Values estimated by a neural network for materials that may not exist.

## Ga9Ge2C3 in P-1
ML-r2SCAN results
longitudinal sound speed: 4.79 km/s

## Lu6Os6Ga16Si in Fm-3m
ML-r2SCAN results
longitudinal sound speed: 4.42 km/s

## ErAuSn in F-43m
ML-r2SCAN results
longitudinal sound speed: 3.81 km/s

## Zr2PC in P63/mmc
ML-r2SCAN results
longitudinal sound speed: 7.50 km/s